According to ML-r2SCAN+rVV10, amorphous Cu45N39H10C6 at 1.580 g/cm³ (remark: a learned potential made the glass) has a Young's modulus of 49 GPa. At the ML-r²SCAN level, a-Co-Ga-P (29 at.% Ga and 17 at.% P, balance Co) (remark: a learned potential made the glass; the modulus is about 15% above a fully relaxed glass's) shows a Young's modulus of 145 GPa. According to ML-r2SCAN+rVV10, amorphous Ga10Se66Te24 (remark: a learned potential made the glass) has a Young's modulus of 17 GPa. At the ML-r²SCAN level, a-W-Ta-Y-Al (21 at.% Ta, 18 at.% Y and 7 at.% Al, balance W) (remark: a learned potential made the glass; the modulus is about 15% above a fully relaxed glass's) shows a Young's modulus of 120 GPa. At the ML-r2SCAN+rVV10 level, non-crystalline zinc gallium silicon oxide (Ga/(Zn+Ga+Si) = 0.39, Si/(Zn+Ga+Si) = 0.11) (remark: a learned potential made the glass) shows a Young's modulus of 92 GPa. According to ML-r2SCAN+rVV10, non-crystalline IGTO (Sn:In:Ga = 82:11:7) (remark: a learned potential made the glass) has a Young's modulus of 127 GPa. At the ML-r²SCAN level, a-Zr-Al (11 at.% Al, balance Zr) (remark: a learned potential made the glass; the modulus is about 15% above a fully relaxed glass's) shows a Young's modulus of 72 GPa. At the ML-r2SCAN+rVV10 level, non-crystalline aluminum hafnium oxide (Al0.84Hf0.16O1.58) (remark: a learned potential made the glass) shows a Young's modulus of 160 GPa. At the ML-r2SCAN+rVV10 level, non-crystalline SiTiON (29.1 at.% Si, 4.7 at.% Ti, 62.8 at.% O and 3.3 at.% N) (remark: a learned potential made the glass) shows a Young's modulus of 71 GPa. According to ML-r2SCAN+rVV10, non-crystalline SiAlBON (20.9 at.% Si, 8 at.% Al, 7.7 at.% B, 59.6 at.% O and 3.8 at.% N) (remark: a learned potential made the glass) has a Young's modulus of 70 GPa. According to ML-r2SCAN+rVV10, non-crystalline silicon calcium strontium oxide (Ca/(Si+Ca+Sr) = 0.24, Sr/(Si+Ca+Sr) = 0.06) (remark: a learned potential made the glass) has a Young's modulus of 66 GPa. According to ML-r2SCAN+rVV10, non-crystalline Al-Ge-Se (32 at.% Ge and 32 at.% Se, balance Al) (remark: a learned potential made the glass) has a Young's modulus of 69 GPa. According to ML-r2SCAN+rVV10, amorphous Al85Sr11Zr4 oxide (remark: a learned potential made the glass) has a Young's modulus of 131 GPa. At the ML-r2SCAN+rVV10 level, amorphous La58Ta33Zr9 oxide (remark: a learned potential made the glass) shows a Young's modulus of 89 GPa. At the ML-r2SCAN+rVV10 level, amorphous Ti53Bi32Ga13Ta2 oxide (remark: a learned potential made the glass) shows a Young's modulus of 87 GPa. According to ML-r2SCAN+rVV10, non-crystalline Si0.036C0.964:H (17 at.% H, 2.274 g/cc) (remark: a learned potential made the glass) has a Young's modulus of 255 GPa.